| crystal | symmetry | theory | result |
|---|---|---|---|
| MgZnTe2 | Pmc21 | ML-r2SCAN+rVV10 and r2SCAN | second-order elastic constant C11 71 GPa |
| YSbS4 | Imma | ML-r2SCAN | average phonon frequency ⟨ω⟩ 197 1/cm |
| ordered In2.5Ga0.5Sn2 | P4/mmm | ML-r2SCAN | V/N 25.8 Å³/atom |
| BaLaAlTiO6 | P4mm | ML-r2SCAN | average phonon frequency ⟨ω⟩ 347 1/cm |